These calculated values have been blurred a little, so none is exact

approximate HSE06 predicts that F on O's site next to Si on La's site in hexagonal La2O3 in P-3m1 has a pair binding energy (positive if bound) for (F<sub>O</sub>-Si<sub>La</sub>)<sup>••</sup> from F<sub>O</sub><sup>•</sup> + Si<sub>La</sub><sup>•</sup> of -0.21 eV.
approximate HSE06 predicts that Li at the Ga position adjacent to Mg at the Ga position (LiGa–MgGa) in hexagonal GaN has a pair binding energy (positive if bound) for Fermi energy at the conduction band edge of -1.28 eV.
approximate HSE06 gives Ga at the Si position adjacent to P at the Si position (GaSi–PSi) in zinc-blende SiGe in F-43m (ordered alloy structure) (remark: Ga_Si–P_Si(0) can rearrange into a lower defect; P_Si(+1) can rearrange into a lower defect) a pair binding energy (positive if bound) for Fermi energy at the valence band edge of 0.36 eV.
approximate HSE06 predicts that Sn at the Zn position adjacent to a vacant O site (SnZn–VO) in zincite (ZnO) has a pair binding energy (positive if bound) for neutral defects of 1.08 eV.
approximate HSE06 predicts that Al at the Si position adjacent to Cl at the C position (AlSi–ClC) in 4H-SiC has a pair binding energy (positive if bound) for (Al<sub>Si</sub>-Cl<sub>C</sub>)<sup>•</sup> from Al<sub>Si</sub>′ + Cl<sub>C</sub><sup>••</sup> of 1.78 eV.
approximate HSE06 predicts that a substitutional Be dopant adjacent to a substitutional Sn dopant (BeC–SnC) in diamond (C) has a pair binding energy (positive if bound) for Fermi energy at the valence band edge of 5.85 eV.
approximate HSE06 predicts that Li at the Ga position adjacent to Li at an interstitial site (Li<sub>Ga</sub>–Li<sub>i</sub>) in beta-Ga<sub>2</sub>O<sub>3</sub> in C2/m has a pair binding energy (positive if bound) for neutral defects of 4.21 eV.
approximate HSE06 gives N at the O position adjacent to Y at the Ti position (NO–YTi) in anatase TiO<sub>2</sub> in I4<sub>1</sub>/amd (remark: N_O–Y_Ti(+6) may not be converged; the host may rearrange around N_O–Y_Ti(+6); the host may rearrange around N_O(+7); N_O(+7) may not be converged) a pair binding energy (positive if bound) for (N<sub>O</sub>-Y<sub>Ti</sub>)<sup>••••••</sup> from N<sub>O</sub><sup>•••••••</sup> + Y<sub>Ti</sub>′ of -0.47 eV.